Q: What does ML-r²SCAN+rVV10 and r²SCAN give for SrCaO2 (R-3m)?
A: The electron polaron mass is 0.9 m_e.

Q: What does ML-r2SCAN meta-GGA give for YTaO$_{4}$ (P2/c)?
A: The electron polaron mass is 3.9 m_e.

Task: estimate the ML-r²SCAN+rVV10 and r²SCAN result for CeMnSbO (P4/nmm).
Answer: electron polaron mass 1.7 m_e

Q: What does ML-r2SCAN meta-GGA give for MgGa$_{2}$Te$_{4}$ (P4$_{1}$22)?
A: The electron polaron mass is 0.15 m_e.

Task: estimate the ML-r²SCAN+rVV10 and r²SCAN result for Sr$_{3}$SnTeSe$_{4}$ (Cmcm).
Answer: electron polaron mass 0.5 m_e

Q: What does ML-r2SCAN meta-GGA give for Ba$_{3}$Hf$_{2}$Ag$_{4}$SeS$_{9}$ (P1)?
A: The electron polaron mass is 1.4 m_e.

Task: estimate the ML-r2SCAN meta-GGA result for ZnGaF5 (C2221).
Answer: electron polaron mass 1.0 m_e

Q: What does ML-r2SCAN meta-GGA give for BaSrBrClF2 (P4/nmm)?
A: The electron polaron mass is 1.3 m_e.

Q: What does ML-r2SCAN meta-GGA give for Na$_{3}$PS$_{3}$O (P1)?
A: The electron polaron mass is 1.4 m_e.

Task: estimate the ML-r2SCAN meta-GGA result for TlClO$_{3}$ (R3m).
Answer: electron polaron mass 1.9 m_e

Q: What does ML-r2SCAN meta-GGA give for La$_{3}$Y$_{5}$HfO$_{14}$ (P321)?
A: The electron polaron mass is 1.9 m_e.

Q: What does ML-r²SCAN+rVV10 and r²SCAN give for KHoS$_{2}$ (R$\bar{3}$m)?
A: The electron polaron mass is 0.8 m_e.